Neural-network predictions for real and hypothetical materials (not calculations)

BaTiO3/K0.5Na0.5SbO3 on LaInO3(001) by an ML model of a dielectric-dependent hybrid+SOC (remark: this method failed a lab check) → hole barrier from the first layer into the second 0.6 eV
tetragonal Sr2MgTi3O9 [P4/mmm, #123] by ML-r2SCAN → bulk modulus 193 GPa
a-Sb42Si10As48 by ML-r2SCAN+rVV10 (remark: a learned potential made the glass) → formation energy 0.1 eV/atom
orthorhombic HfC (hafnium carbide) [Cmcm, #63] by ML-r2SCAN → mean linear thermal expansion at 300 K 5 ppm/K
BL CdC4N2H4Cl2 by ML-r2SCAN+rVV10 (remark: this method failed a lab check) → work of separation 0.32 J/m²
monoclinic Ti3BeMn4C [P21/c, #14] by ML-r2SCAN → phonon-limited resistivity at 300 K 88 μΩ cm
tetragonal Y4ZnSe3 [I4/mmm, #139] by ML-HSE06 → predicted band gap 0.0 eV
GaAs0.3125Sb0.6875/GaAs on GaAs(001) by ML-HSE06+SOC (remark: this method failed a lab check) → hole barrier from the first layer into the second 0.9 eV
hexagonal MgAlAg [P63/mmc, #194] by ML-r2SCAN → plasma frequency 6.9 eV
hexagonal CoTiTa2O8 [P-6m2, #187] by ML-r2SCAN+U+rVV10 → shear modulus 82 GPa
InxGa1−xSb (x = 0.125)/AlxGa1−xSb (x = 0.0625) heterojunction on GaAs0.0625Sb0.9375(001) by ML-HSE06+SOC (remark: this method failed a lab check) → hole barrier from the first layer into the second 0.1 eV
PrH2(111) (Fm-3m)/GaS(0001) (P63/mmc) interface by ML-r2SCAN+rVV10 with HSE06 band edges (remark: this method failed a lab check; 4f levels left out) → electron barrier 0.3 eV
C8F8Br2CdN2S2 [P-1] by ML-r2SCAN+rVV10 → hole mass 6 m_e
ZrTiCSe [P-3m1] by ML-r2SCAN → bulk modulus 163 GPa
amorphous 77SiO2-12GeO2-11ZnO (mol%) by ML-r2SCAN+rVV10 (remark: a learned potential made the glass) → Young's modulus 61 GPa
monoclinic Cs2Ta5Ti3Si2B3 [P2/m, #10] by ML-r2SCAN → bulk modulus 62 GPa
monoclinic NbInZn2 [C2, #5] by ML-r2SCAN → predicted band gap 0.0 eV
rhombohedral ordered KTa0.5Nb0.5O3 [R3, #146], Nb and Ta on each other's sites, charge: 0 by ML-r2SCAN → energy to exchange two nearby atoms 0.0 eV
Sc3CoAg [Fmmm], (120) surface by ML-r2SCAN → work function 3.4 eV
monoclinic La6Ru2Ir [C2/m, #12] by ML-r2SCAN → bulk modulus 34 GPa
tetragonal Sr3GeO [I4/mcm, #140], (211) surface, from the bulk band edges by ML-r2SCAN+rVV10 → ionization energy 2.1 eV
PbSe(110) (Fm-3m) on a CaSnO3(010) (Pnma) substrate by ML-r2SCAN+rVV10 (remark: this method failed a lab check) → work of separation 0.9 J/m²
tetragonal La2Si [I4/mcm, #140], (110) surface by ML-RPBE → adsorption energy of N by RPBE -1.9 eV
HgAl4Sb4Se [R3m], (11-20) surface, from the bulk band edges by ML-HSE06 → ionization energy 5.2 eV